| Compound | Symmetry | Method | G-modulus [GPa] |
|---|---|---|---|
| Os$_{5}$As$_{4}$S$_{6}$ | P2$_{1}$/c | ML-r2SCAN | 126 |